Estimated by a model fitted to DFT

At the ML-r2SCAN+rVV10 level, TiN(100) [Fm-3m]/PbS(111) [Fm-3m] (remark: this method failed a lab check: work of separation) shows a W_sep of 0.5 J m⁻².
At the ML-r2SCAN+rVV10 level, CuAl₂(110) [I4/mcm]/Ta₃AlC₂(0001) [P6₃/mmc] shows a W_sep of 4 J m⁻².
At the ML-r2SCAN+rVV10 level, P21/m Nb2Se3(10-1) on Fm-3m BaSe(100) (remark: this method failed a lab check: work of separation) shows a W_sep of 0.4 J m⁻².
According to ML-r2SCAN+rVV10, Pt3Sn(111) on VN(001) (rock salt structure) (remark: this method has passed no lab check, and failed one on pairs that react) has a W_sep of 1.7 J m⁻².
According to ML-r2SCAN+rVV10, I4/mmm MoSi2(110) on P-3m1 Sc2C(0001) has a W_sep of 3.4 J m⁻².
According to ML-r2SCAN+rVV10, RuP₂(101) [Pnnm]/SrS(100) [Fm-3m] has a W_sep of 1 J m⁻².
According to ML-r2SCAN+rVV10, Ag(110) [Fm-3m]/Y₂Ti₂O₇(110) [Fd-3m] (remark: this method failed a lab check: work of separation) has a W_sep of 0.7 J m⁻².
At the ML-r2SCAN+rVV10 level, P4/mmm PdHg(101) on Fd-3m LiGa(111) shows a W_sep of 1.4 J m⁻².
At the ML-r2SCAN+rVV10 level, Pm-3m VTc(100) on P6/mmm TaB2(10-11) shows a W_sep of 5 J m⁻².
At the ML-r2SCAN+rVV10 level, NbN(10-12) [P-6m2]/Y₃Ge₅(001) [Fdd2] shows a W_sep of 3.3 J m⁻².
At the ML-r2SCAN+rVV10 level, Pt₂Te₃(0001) [R-3m]/YGe₃(001) [Cmcm] shows a W_sep of 0.9 J m⁻².
At the ML-r2SCAN+rVV10 level, R3m MoS2(0001) on R-3m RbSmO2(0001) shows a W_sep of 0.3 J m⁻².